Estimated by a model fitted to DFT

estimated HSE06 run on zinc-blende GaAs, Sn at a site normally held by Ga paired with Hf occupying one Ga site at nearest-neighbour distance finished: fixed-charge binding energy for Hf_Ga(+1) + Sn_Ga(+1) + 2 e⁻ → Hf_Ga–Sn_Ga(0) = -0.26 eV
ML-estimated HSE06 run on wurtzite GaN, K occupying one Ga site adjacent to Mg on the Ga sublattice finished: binding energy of the 0 complex = 0.82 eV
ML-HSE06 run on m-HfO2, Ti atom occupying a Hf site beside Mo replacing a Hf atom (remark: shallow levels aren't counted) finished: location of ε(+1/0) above the valence band edge = 3.26 eV
surrogate HSE06 run on 3C-SiC [F-43m], Pt_Si substitution beside substitutional N on the C sublattice finished: charge-conserving binding energy for N_C(+1) + Pt_Si(-2) → N_C–Pt_Si(-1) = 1.75 eV
surrogate HSE06 run on cubic BAs, first-neighbour pair formed by an interstitial Cu atom and F substituting for As finished: E_B (neutral) = 2.11 eV
ML-predicted HSE06 run on alpha-quartz GeO2 [P3121], Be on Ge's site next to Sr on Ge's site finished: binding energy for E_F pinned at the host's own trapped hole's level = 2.3 eV
surrogate HSE06 run on crystalline InGaZnO4, with Ga and Zn ordered in rows, interstitial B atoms [-1] finished: migration barrier = 1.52 eV
ML-predicted r2SCAN run on zinc-blende ZnS, Zr(i), q = 0 finished: migration barrier = 1.16 eV